Surrogate-model predictions

Fe(100) [Im-3m] deposited on Ti2AlN(10-10) [P6_3/mmc] | ML-estimated r2SCAN+rVV10 | work of separation: 2.74 J/m²
V3B2(100) [P4/mbm] deposited on Cu3Au(100) [Pm-3m] | ML-estimated r2SCAN+rVV10 | work of separation: 4.53 J/m²
TbMg(111) [Pm-3m] deposited on Ho(0001) [P6_3/mmc] | ML-estimated r2SCAN+rVV10 | work of separation: 2.04 J/m²
Bi2Ir2O7(100) [Fd-3m] deposited on HfC(100) [Fm-3m] | ML-estimated r2SCAN+rVV10 | work of separation: 1.81 J/m²
Hf(0001) [P6_3/mmc] deposited on CdSnP2(110) [I-42d] | ML-estimated r2SCAN+rVV10 (remark: this method failed a lab check: work of separation) | work of separation: 2.87 J/m²
Fe3O4(100) [Fd-3m] deposited on NaBr(100) [Fm-3m] | ML-estimated r2SCAN+rVV10 (remark: this method failed a lab check: work of separation) | work of separation: 0.57 J/m²
Ce(111) on Ni2Si(101) (Co2Si structure) | ML-estimated r2SCAN+rVV10 (remark: this method has passed no lab check, and failed one on pairs that react) | work of separation: 3.43 J/m²
Be(10-10) [P6_3/mmc] deposited on Hf3AlN(001) [Cmcm] | ML-estimated r2SCAN+rVV10 | work of separation: 3.29 J/m²
SrMg(100) [Pm-3m] deposited on Ba2SnO4(001) [I4/mmm] | ML-estimated r2SCAN+rVV10 (remark: this method failed a lab check: work of separation) | work of separation: 1.38 J/m²
Ba2HfS4(001) [I4/mmm] deposited on RbF(100) [Fm-3m] | ML-estimated r2SCAN+rVV10 | work of separation: 0.36 J/m²
SrO(100) [Fm-3m] deposited on InSbS3(001) [Pnma] | ML-estimated r2SCAN+rVV10 | work of separation: 0.46 J/m²
CoGa3(001) [P4_2/mnm] deposited on Co2Al9(001) [P2_1/c] | ML-estimated r2SCAN+rVV10 | work of separation: 3.28 J/m²